Source of all values: a machine-learned model estimating the named method's output, not calculations or measurements. Some random noise has been added.

We report the ML-predicted hybrid DFT (HSE06) pair binding energy for neutral defects (positive if bound) for Br on As's site next to Br on As's site in zinc-blende AlAs (F-43m) as -0.1 eV.
We report the ML-predicted hybrid DFT (HSE06) association energy for neutral defects (positive if bound) for a C–S defect pair (CO–SO) in MgO as about 0.2 eV.
The ML-predicted hybrid DFT (HSE06) value of the complex binding energy for neutral defects (> 0 is attractive) for the (Bi_F + Zr_Ca) complex in cubic CaF2 (calcium difluoride) (Fm-3m) is 3.4 eV.
The entry for Sb on Al's site next to interstitial Pt in theta-Al2O3 (C2/m) records the ML-predicted hybrid DFT (HSE06) E<sub>b</sub> for neutral pair from neutral constituents (isolated defects minus complex) as about 2.0 eV.
